Wherever a method is named below, the value is a machine-learned estimate of what it would give, not a calculation or measurement. Some random noise has been added.

Checked the ML-estimated HSE binding energy (neutral defects, positive means attraction) for the complex formed by a Ta atom occupying a Zr lattice site and a Zn atom occupying a Zr lattice site in zircon (ZrSiO4) and got about 4.58 eV.
Using ML-estimated HSE, we find that the interstitial-to-cluster binding energy for B at an interstitial site added to a vacant site bordered by four Se in substitutional positions in diamond cubic Si (Fd-3m) (remark: all defects neutral) is 2.3 eV.
Result for Ga0.7La0.3O1.5 on Si(100) with Pd at an interstitial site at the interface (remark: an idealized interface; a learned potential made the glass), ML-estimated r²SCAN level, best-site segregation energy: 0.0 eV.
The interfacial work of separation (both surfaces relaxed, impurity retained by the one that binds it more strongly) for RuAl(110) deposited over Cl at an areal density of 10.7 nm^-2 on LaScO3(001) (remark: this method failed a lab check: a work of adhesion's change between two substrates), according to ML-estimated r²SCAN+rVV10, is 0.7 J/m^2.
Turning to a vacancy of Al next to interstitial Ag in rhombohedral LaAlO3 (R-3c), the ML-estimated HSE binding energy (positive if they attract) (between neutral defects) amounts to 7.72 eV.
The value we adopt for the ML-estimated HSE E_bind (neutral defects, energy released on pairing) of a platinum–gold defect pair (Pt_i–Au_Si) in zinc blende Si0.5Ge0.5 (long-range-ordered alloy) is 1.22 eV.
The short answer is that the ML-estimated HSE pair binding energy (neutral pair from neutral constituents, positive means attraction) for Bi on O's site next to interstitial Ni in Cu2O (Pn-3m) is 1.4 eV.
Modelling the Au(111)/KCl(001) interface after the addition of B impurities at 3.4e14 cm⁻² (remark: not checked against measurements) with ML-estimated r²SCAN, one finds that the relaxed adhesion energy (work per area to split the interface, minimized over which surface keeps the impurity) is about 0.1 J/m^2.
Within the ML-estimated HSE approximation, the binding energy (neutral pair from neutral constituents, positive = bound) for the Cr-S pair (Cr(i)–S(i)) in Si takes the value about 0.7 eV.
Entry for a titanium–lithium defect pair (Ti(i)–Li(i)) in ZrSiO4 (I41/amd): ML-estimated HSE binding energy of the complex (neutral pair from neutral constituents, isolated defects minus complex) = -0.4 eV.
